Ba2CaZr4Te2Rh9(0001) slab in P-3m1 by ML-r²SCAN => E_surf 0.3 J m-2